Surrogate-model predictions

Calculations on substitutional Ti on the Zn site complexed with a K interstitial defect in cubic ZnS with surrogate HSE06 yield an association energy (positive = bound) for Fermi energy at mid-gap of -0.08 eV.